Learned estimates of DFT results for possibly hypothetical materials

1. Fm-3m Ca(100) on Pbam Ca2SnO4(010): ML-r2SCAN+rVV10 with HSE06 band edges (remark: this method failed a lab check) n-type Schottky barrier 0.28 eV
2. thorium titanate (space group C2/c): ML-DFT-HSE06 clamped-ion dielectric permittivity ε(∞) 4.82
3. CoAu5P (cobalt gold phosphide) (space group I-42m): ML-DFT-r2SCAN shear modulus G 24.9 GPa
4. Sc3Ru2Au intermetallic (space group P4/mmm): ML-DFT-PBEsol estimated VBM–CBM gap 0.00 eV
5. amorphous Ti63Ca17La15W5: ML-DFT-r2SCAN (remark: a learned potential made the glass) ΔEf 0.28 eV per atom
6. bilayer InOCl: ML-r2SCAN+rVV10 (remark: this method failed a lab check) reversible work of separation per unit interface area 0.211 J/m^2
7. AgFeZnBe2MgO6 (space group P21): ML-DFT-r2SCAN shear modulus G 57 GPa
8. Tc2CrKH4F16 (space group P-1): ML-r2SCAN+rVV10 hole effective mass 34 m0
9. Co3TaO6 (cobalt tantalum oxide) (space group R3): ML-PBEsol+U clamped-ion dielectric permittivity ε(∞) 7.25
10. Al2ZnSiAs4 (space group I-42m), (102) surface: ML-r2SCAN+rVV10 ionization potential (IP) 5.42 eV
11. CdZnTe2(001) covered by MoP: ML-DFT-r2SCAN interfacial energy 1.36 J/m^2
12. Zr3Mn2Al6 intermetallic (space group Pmmn): ML-DFT-r2SCAN estimated VBM–CBM gap 0.00 eV
13. Hf3Si4Sn2TeSe2 (space group Pc): ML-r2SCAN+rVV10 unscreened plasma frequency 2.90 eV
14. amorphous Ti59Nb28Ta13 oxide: ML-r2SCAN+rVV10 (remark: a learned potential made the glass) mass density 4.71 g/cm3
15. Al25Mo75 metallic glass: ML-DFT-r2SCAN (remark: a learned potential made the glass; the modulus is about 15% above a fully relaxed glass's) E 173 GPa
16. Ga5RuSi3O15 (space group P21/m), carriers: both: ML-HSE06 with spin-orbit coupling where it matters, over all directions me* 6.6 m0